# Properties predicted by machine learning for known or invented materials

[ML-r²SCAN+rVV10 with HSE06 band edges] single-layer WS2/Mg(10-10) interface (remark: this method failed a lab check): electron injection barrier = 0.4 eV
[ML-r²SCAN+rVV10] amorphous Se57Y43 oxynitride with 54% N (remark: a learned potential made the glass): elastic modulus = 67 GPa
[ML-r²SCAN+rVV10] C2F6 (R-3): hole eff. mass = 11 m_0
[ML-HSE06 with spin–orbit coupling] In0.3125Al0.6875As0.1875P0.8125/AlxGa1−xAs (x = 0.3125) heterojunction on a (001) AlAs substrate (remark: this method failed a lab check): valence band step from Al0.3125Ga0.6875As to In0.3125Al0.6875As0.1875P0.8125 = -0.5 eV